Calculated results with some random noise added

At the approximate HSE06 level, the O_i–S_O pair in monoclinic HfO2 (remark: S_O–O_i(+4) has rearranged away from the named sites) shows a complex binding energy (S_O•••• + O_i× -> (S_O–O_i)••••, > 0 is attractive) of 4.14 eV.